ML estimates for known or invented materials:

Crystal, Space group, Functional, Result
CeOs2Si2, I4/mmm, ML-HSE06, estimated band gap 0.0 eV
AgMg2InS4, "Cm, no. 8", ML-r2SCAN, static εr 8